crystal; symmetry; functional; estimated band gap [eV]
Cd5HgSe4Te2; C2; ML-G0W0 with spin-orbit coupling; 1.13
Al2CrLi2O8Te; Cm; ML-HSE06; 2.82